Rough figures, taken from calculations and perturbed at random.

Entry for the lanthanum–nitrogen complex (La_Zr–N_O) in zircon (ZrSiO4): approximate HSE pairing energy (neutral pair from neutral constituents, positive if bound) = 1.17 eV.
Result for Si on Hf's site next to Ti on Hf's site in monoclinic HfO2 (P21/c), approximate HSE level, pairing energy (neutral pair from neutral constituents, positive if bound): about -0.2 eV.
At the approximate HSE level, the pairing energy (neutral pair from neutral constituents, positive if bound) for the strontium–tungsten complex (Sr_Hf–W_Hf) in monoclinic HZO (Pc, no. 7, modeled as an ordered alloy) is about 5.0 eV.
This section concerns the carbon–carbon complex (C_P–C_P) in zincblende indium phosphide (F-43m, no. 216) (remark: the host may rearrange around C_P–C_P(0)), whose pairing energy (neutral pair from neutral constituents, positive if bound) in approximate HSE is about 1.43 eV.
For the fluorine–tin complex (F_O–Sn_Hf) in monoclinic hafnium oxide, approximate HSE gives the pairing energy (neutral pair from neutral constituents, positive if bound) as 1.6 eV.
For reference, the approximate HSE pairing energy (neutral pair from neutral constituents, positive if bound) for the aluminum–scandium complex (Al_Zr–Sc_Hf) in monoclinic HZO (Pc, no. 7, modeled as an ordered alloy) (remark: the host may rearrange around Al_Zr–Sc_Hf(0); Al_Zr–Sc_Hf can rearrange into a lower defect) is 0.7 eV.
